These calculated values have been blurred a little, so none is exact.

The approximate r2SCAN meta-GGA number for the minimum computed energy of the pair at 4.24 Å relative to the pair at its shortest separation (total charge -1) of N on O's site next to Ti on Hf's site in HfZrO4 (Pc, an ordered alloy) is about 0.30 eV.
If approximate r2SCAN meta-GGA is used for the C_O-Si_Hf complex in HfO2 (Pca2_1, No. 29), the resulting minimum computed energy of the pair at 4.59 Å relative to the pair at its shortest separation (total charge -2) is 1.46 eV.
The table lists the approximate r2SCAN meta-GGA minimum computed energy of the pair at 3.08 Å relative to the pair at its shortest separation (total charge 0) for the C_N-Ge_Al complex in w-AlN as 0.9 eV.
Evaluating the minimum computed energy of the pair at 4.94 Å relative to the pair at its shortest separation (total charge -1) for C on O's site next to Nb on Zr's site in monoclinic ZrO2 (P21/c) with approximate r2SCAN meta-GGA gives about 1.0 eV.
If you need the minimum computed energy of the pair at 4.07 Å relative to the pair at its shortest separation (total charge -2) for Al on Hf's site next to N on O's site in HfO2 (Pca21), approximate r2SCAN meta-GGA gives about -0.05 eV.
For the C_Si-C_Si complex in zinc-blende Si0.5Ge0.5 (F-43m, No. 216, ordered alloy) (remark: C_Si–C_Si can rearrange into a lower defect), we find the approximate r2SCAN meta-GGA minimum computed energy of the pair at 5.55 Å relative to the pair at its shortest separation (total charge 0) to be about -0.29 eV.
The short answer is that the approximate r2SCAN meta-GGA minimum computed energy of the pair at 4.44 Å relative to the pair at its shortest separation (total charge +1) for the Cl_S-O_S complex in tungstenite (WS2) (P6_3/mmc, No. 194) is about -0.1 eV.
With approximate r2SCAN meta-GGA, the minimum computed energy of the pair at 4.67 Å relative to the pair at its shortest separation (total charge +2) for the F_O-Sb_Sn complex in rutile SnO2 (P4_2/mnm, No. 136) is -0.5 eV.
This section concerns the C_O-Vac_O complex in monoclinic ZrO2 (P2_1/c, No. 14), whose minimum computed energy of the pair at 3.6 Å relative to the pair at its shortest separation (total charge 0) in approximate r2SCAN meta-GGA is about 1.11 eV.
Using approximate r2SCAN meta-GGA, we find that the minimum computed energy of the pair at 3.64 Å relative to the pair at its shortest separation (total charge 0) for the C_N-Ge_Al complex in wurtzite AlN (P6_3mc, No. 186) is about 0.9 eV.
The approximate r2SCAN meta-GGA result for the minimum computed energy of the pair at 3.74 Å relative to the pair at its shortest separation (total charge -1) of the F_O-Mg_Hf complex in ordered Hf0.5Zr0.5O2 (Pc, No. 7, ordered alloy) is 0.4 eV.
The predicted minimum computed energy of the pair at 4.01 Å relative to the pair at its shortest separation (total charge +2) for the F_O-Sn_In complex in bixbyite In2O3 (Ia-3, No. 206), using approximate r2SCAN meta-GGA, is -0.4 eV.
For the F_O-Y_Hf complex in ordered Hf0.5Zr0.5O2 (Pc, No. 7, ordered alloy), the approximate r2SCAN meta-GGA minimum computed energy of the pair at 4.77 Å relative to the pair at its shortest separation (total charge 0) is about 0.29 eV.
Density functional theory with approximate r2SCAN meta-GGA puts the minimum computed energy of the pair at 4.84 Å relative to the pair at its shortest separation (total charge +3) for the La_Sr-Vac_O complex in tetragonal SrTiO3 (I4/mcm, No. 140) (remark: sensitive to the host's soft mode; the perfect host can distort, which the reference lacks) at about -0.05 eV.
Next is Al on Ga's site next to In on Ga's site in wurtzite GaN (P63mc), where approximate r2SCAN meta-GGA puts the minimum computed energy of the pair at 4.5 Å relative to the pair at its shortest separation (total charge 0) at about -0.11 eV.
The predicted minimum computed energy of the pair at 3.3 Å relative to the pair at its shortest separation (total charge 0) for F on O's site next to Zn on Ga's site in β-Ga2O3 (C2/m), using approximate r2SCAN meta-GGA, is about 0.50 eV.
The short answer is that the approximate r2SCAN meta-GGA minimum computed energy of the pair at 4.71 Å relative to the pair at its shortest separation (total charge 0) for the Ga_Ge-N_Ge complex in diamond-cubic Ge is 0.9 eV.
